Estimates, from a fitted model

Table. ML-estimated bandgap [eV].
ErV0.0576Ni0.9024Sb: 0.17
Sn0.68Ca0.32S: 1.27
Mg3.8Zn0.2Nb2O9: 4.46
LiMgPS4: 3.48
Ca2P0.8As0.2I: 2.38
Ge0.75Si0.25O2: 5.74
Na3Sb0.7As0.3S4: 2.82
Zr0.2Ti0.8O3: 3.03
NaGdZnS3: 3.36
Ba2LaRe3Mo2O20: 2.97
Ca2SrP2: 2.23
SrNdGaO4: 4.80
Cd0.1Hg0.9Te: 0.15
Na4Ga2H12Pt2O15: 2.99
NbO0.89N0.97S0.03: 2.07
Eu3Bi2S8: 1.20
Rb5Li6La11O22: 5.16
Na0.96K0.04LiZnS2: 3.41
TbPSe4: 1.90
MnTaF5.1I0.9: 2.24
MnGeO2: 2.55
TbO0.94S0.06H (R-3m, rhombohedral): 3.49
K3SnAsS5: 2.38
ScAsO4: 5.57
Cs2TaSe4Ag: 2.29
Be0.25Cu2GeHg0.75Te4: 0.55
InAs0.57Sb0.43: 0.13
Ca2HoPO6: 6.28
Mg0.1Hg0.9Te: 0.23
TaCu2.92Ag0.08Se4: 2.37
SrSe2: 1.76
Sr5Ta3.61Nb0.39O15: 4.28